A machine-learned model estimated all of the following values to approximate the stated functional; they are not calculations or measurements. Some random noise has been added.

In the case of Al(001) bonded to ReB2(10-10) (rhenium diboride structure) with B impurities at 1.2e15 cm⁻² in between (remark: this method has passed no lab check, and failed one on pairs that react), the relaxed interfacial work of separation from ML-r2SCAN+rVV10 is 3.19 J/m².
The relaxed separation work that ML-r2SCAN+rVV10 assigns to a layer of Sn(100) on a substrate of niobium monoxide-type NbO(110) with H at a coverage of 0.62 ML sandwiched between them (remark: this method has passed no lab check, and failed one on pairs that react) is 1.16 J/m².
The short answer is that the ML-r2SCAN+rVV10 work of adhesion (energy per area to part the interface into relaxed surfaces, leaving the impurity where the energy is lower) for the Pt(001)/IrO2(110) (rutile structure) junction incorporating B at 13.0 atoms per nm² (remark: this method has passed no lab check, and failed one on pairs that react) is 3.4 J/m².
In ML-r2SCAN, the interfacial work of separation (both surfaces relaxed, impurity retained by the one that binds it more strongly) associated with Ni(001)/bixbyite-type In2O3(110) with Cr at an areal density of 12.4 nm^-2 between film and substrate (remark: not checked against measurements) is 2.9 J/m².
In the ML-r2SCAN description of Sn(100) deposited over Cr at a coverage of 1.30 ML on Ga-ended Ti2GaC(0001) (211 MAX structure) (remark: not checked against measurements), the interfacial work of separation (both surfaces relaxed, impurity retained by the one that binds it more strongly) is about 2.6 J/m2.
The entry for Mo(110) on Pd2Si(10-11) (Fe2P structure) with 0.67 ML of S trapped beneath the film (remark: this method has passed no lab check, and failed one on pairs that react) records the ML-r2SCAN+rVV10 relaxed work of separation as 1.2 J/m².
ML-r2SCAN+rVV10 relaxed adhesion energy (work per area to split the interface, minimized over which surface keeps the impurity) for Bi(0001) bonded to LaB6(111) (calcium hexaboride structure) with F at an areal density of 6.7 nm^-2 in between (remark: this method has passed no lab check, and failed one on pairs that react): 0.48 J/m2.
Here the work of separation for a film of Mg(0001) on ζ-Fe2N-type Mo2C(111) with H at a dose of 3.1e14 cm^-2 at the interface (remark: not checked against measurements) is given by ML-r2SCAN as 2.2 J/m2.
For the separation energy per unit area (after relaxation, impurity kept on the side that minimizes the energy) of a film of Mo(110) on polar orthorhombic hafnia-type ZrO2(210) with an amount of F equivalent to 3/4 ML at the interface (remark: this method failed a lab check: a work of adhesion's change between two substrates), ML-r2SCAN+rVV10 yields 1.1 J/m².
This section concerns Cd(0001) bonded to FeSi-type CoSi(110) with 0.91 ML of S in between (remark: this method has passed no lab check, and failed one on pairs that react), whose separation energy per unit area (after relaxation, impurity kept on the side that minimizes the energy) in ML-r2SCAN+rVV10 is about 1.0 J/m2.
For the Mo(110)/VB(101) (CrB structure) stack with 0.15 ML of Cr between the layers (remark: this method has passed no lab check, and failed one on pairs that react), the ML-r2SCAN+rVV10 separation energy per unit area (after relaxation, impurity kept on the side that minimizes the energy) is 5.1 J/m2.
The predicted relaxed adhesion energy (work per area to split the interface, minimized over which surface keeps the impurity) for Nb(110) in contact with YB-ended aluminium diboride-type YB2(11-21) across an interface containing 1.0e15 atoms/cm² of Mg (remark: not checked against measurements), using ML-r2SCAN, is 2.1 J/m2.
As for a film of Rh(001) on corundum-type Ga2O3(11-20) with B at a coverage of 0.45 ML at the interface (remark: not checked against measurements), the relaxed work of separation (cost per unit area of detaching the film, with the impurity on the more favourable face) with ML-r2SCAN comes out at about 1.35 J/m2.
The work of separation after relaxation that ML-r2SCAN assigns to Au(111) on Re-ended ReB2(0001) (rhenium diboride structure) with S impurities at 5.9e14 cm⁻² where the two meet (remark: not checked against measurements) is about 0.35 J/m².
We report the ML-r2SCAN+rVV10 relaxed work of separation (cost per unit area of detaching the film, with the impurity on the more favourable face) for In(101) bonded to TiSi(210) (FeB structure) with 1.3e15 H atoms per square centimetre in between (remark: this method has passed no lab check, and failed one on pairs that react) as 0.7 J/m2.
